Q: What does ML-r²SCAN with HSE06's shift give for amorphous yttrium boron oxynitride (Y₀.₇₁B₀.₂₉O₁.₂₀₆N₀.₁₉₆) (remark: a learned potential made the glass; this method failed a lab check)?
A: The estimated Tauc gap is 4.41 eV.

Q: What does ML-r²SCAN with HSE06's shift give for amorphous Co44Ge37Te19 (remark: a learned potential made the glass; this method failed a lab check)?
A: The estimated Tauc gap is 1.90 eV.

Q: What does ML-r²SCAN with HSE06's shift give for amorphous Hf86Zr8Ba6 oxide (remark: a learned potential made the glass; this method failed a lab check)?
A: The estimated Tauc gap is 5.43 eV.

Task: estimate the ML-r²SCAN with HSE06's shift result for amorphous Zr46Bi40Ti14 oxide (remark: a learned potential made the glass; this method failed a lab check).
Answer: estimated Tauc gap 3.71 eV

Q: What does ML-r²SCAN with HSE06's shift give for amorphous aluminum silicon calcium oxynitride (Al₀.₆₈Si₀.₂₉Ca₀.₀₃O₀.₆₆₈N₀.₆₄₂) (remark: a learned potential made the glass; this method failed a lab check)?
A: The estimated Tauc gap is 4.72 eV.

Task: estimate the ML-r²SCAN with HSE06's shift result for amorphous Ta62Mo38 oxide (remark: a learned potential made the glass; this method failed a lab check).
Answer: estimated Tauc gap 4.09 eV

Task: estimate the ML-r²SCAN with HSE06's shift result for amorphous Si₀.₆₄Na₀.₂₄Ba₀.₀₆P₀.₀₆O₁.₆₁ (remark: a learned potential made the glass; this method failed a lab check).
Answer: estimated Tauc gap 6.29 eV

Q: What does ML-r²SCAN with HSE06's shift give for amorphous Si55Nb18Ge14Ga13 oxide (remark: a learned potential made the glass; this method failed a lab check)?
A: The estimated Tauc gap is 4.85 eV.

Q: What does ML-r²SCAN with HSE06's shift give for amorphous Si66Bi25Al9 oxide (remark: a learned potential made the glass; this method failed a lab check)?
A: The estimated Tauc gap is 4.65 eV.

Q: What does ML-r²SCAN with HSE06's shift give for amorphous Te52Al48 oxynitride with 13% N (remark: a learned potential made the glass; this method failed a lab check)?
A: The estimated Tauc gap is 3.60 eV.

Task: estimate the ML-r²SCAN with HSE06's shift result for amorphous Si₀.₇₄Sb₀.₂₂Ge₀.₀₄ (remark: a learned potential made the glass; this method failed a lab check).
Answer: estimated Tauc gap 0.91 eV

Task: estimate the ML-r²SCAN with HSE06's shift result for amorphous Ti₀.₅₄Ta₀.₄₆O₂.₂₃ (remark: a learned potential made the glass; this method failed a lab check).
Answer: estimated Tauc gap 4.20 eV

Task: estimate the ML-r²SCAN with HSE06's shift result for amorphous Si₀.₇₂Na₀.₂₂Ba₀.₀₆O₁.₆₁ (remark: a learned potential made the glass; this method failed a lab check).
Answer: estimated Tauc gap 6.20 eV

Q: What does ML-r²SCAN with HSE06's shift give for amorphous S₀.₅₆Te₀.₄₄ (remark: a learned potential made the glass; this method failed a lab check)?
A: The estimated Tauc gap is 0.90 eV.

Q: What does ML-r²SCAN with HSE06's shift give for amorphous Ba₀.₅₃Si₀.₄Al₀.₀₇O₁.₄₄ (remark: a learned potential made the glass; this method failed a lab check)?
A: The estimated Tauc gap is 5.58 eV.

Task: estimate the ML-r²SCAN with HSE06's shift result for amorphous Sr₀.₆₃In₀.₁₉Mg₀.₁₂Al₀.₀₆O₁.₁₂ (remark: a learned potential made the glass; this method failed a lab check).
Answer: estimated Tauc gap 3.40 eV

Task: estimate the ML-r²SCAN with HSE06's shift result for amorphous Zr₀.₅₁Si₀.₂La₀.₁₈Hf₀.₁₁O₁.₉₁ (remark: a learned potential made the glass; this method failed a lab check).
Answer: estimated Tauc gap 5.38 eV

Task: estimate the ML-r²SCAN with HSE06's shift result for amorphous aluminum boron lanthanum oxynitride (Al₀.₆₄B₀.₂₉La₀.₀₇O₀.₆₇₃N₀.₅₅₁) (remark: a learned potential made the glass; this method failed a lab check).
Answer: estimated Tauc gap 4.86 eV

Task: estimate the ML-r²SCAN with HSE06's shift result for amorphous Se₀.₇₈Sb₀.₁₁Ge₀.₁₁ (remark: a learned potential made the glass; this method failed a lab check).
Answer: estimated Tauc gap 1.50 eV

Task: estimate the ML-r²SCAN with HSE06's shift result for amorphous silicon tantalum oxynitride (Si₀.₈₁Ta₀.₁₉O₁.₉₄₂N₀.₁₀₂) (remark: a learned potential made the glass; this method failed a lab check).
Answer: estimated Tauc gap 4.89 eV

Task: estimate the ML-r²SCAN with HSE06's shift result for amorphous Si₀.₆₁Al₀.₂₉Ca₀.₁O₁.₇₅ (remark: a learned potential made the glass; this method failed a lab check).
Answer: estimated Tauc gap 6.73 eV

Task: estimate the ML-r²SCAN with HSE06's shift result for amorphous tantalum oxynitride (TaO₀.₇₉₂N₁.₁₃₉) (remark: a learned potential made the glass; this method failed a lab check).
Answer: estimated Tauc gap 3.06 eV

Task: estimate the ML-r²SCAN with HSE06's shift result for amorphous Hf₀.₆₁Lu₀.₃₃Ti₀.₀₆O₁.₈₄ (remark: a learned potential made the glass; this method failed a lab check).
Answer: estimated Tauc gap 4.57 eV

Task: estimate the ML-r²SCAN with HSE06's shift result for amorphous Ta₀.₆₇La₀.₂₄Y₀.₀₉O₂.₁₇ (remark: a learned potential made the glass; this method failed a lab check).
Answer: estimated Tauc gap 4.88 eV

Q: What does ML-r²SCAN with HSE06's shift give for amorphous Al46Si39Ni15 oxide (remark: a learned potential made the glass; this method failed a lab check)?
A: The estimated Tauc gap is 5.07 eV.

Q: What does ML-r²SCAN with HSE06's shift give for amorphous hafnium aluminum silicon oxynitride (Hf₀.₄₅Al₀.₃₈Si₀.₁₇O₀.₇₄₁N₀.₇₁₂) (remark: a learned potential made the glass; this method failed a lab check)?
A: The estimated Tauc gap is 3.81 eV.

Q: What does ML-r²SCAN with HSE06's shift give for amorphous Ta₀.₆₁Ti₀.₃₄La₀.₀₅O₂.₂₈ (remark: a learned potential made the glass; this method failed a lab check)?
A: The estimated Tauc gap is 4.34 eV.

Task: estimate the ML-r²SCAN with HSE06's shift result for amorphous As33Sb18Se49 (remark: a learned potential made the glass; this method failed a lab check).
Answer: estimated Tauc gap 1.28 eV

Task: estimate the ML-r²SCAN with HSE06's shift result for amorphous silicon aluminum oxynitride (Si₀.₇Al₀.₃O₀.₅₆₉N₀.₈₅₄) (remark: a learned potential made the glass; this method failed a lab check).
Answer: estimated Tauc gap 5.00 eV

Task: estimate the ML-r²SCAN with HSE06's shift result for amorphous boron aluminum silicon oxynitride (B₀.₃₇Al₀.₃₅Si₀.₂₈O₀.₅₉₄N₀.₆₉₇) (remark: a learned potential made the glass; this method failed a lab check).
Answer: estimated Tauc gap 4.91 eV

Q: What does ML-r²SCAN with HSE06's shift give for amorphous Se₀.₅₂Ge₀.₂Sb₀.₁₈S₀.₁ (remark: a learned potential made the glass; this method failed a lab check)?
A: The estimated Tauc gap is 1.61 eV.

Task: estimate the ML-r²SCAN with HSE06's shift result for amorphous Si69In31 oxide (remark: a learned potential made the glass; this method failed a lab check).
Answer: estimated Tauc gap 4.22 eV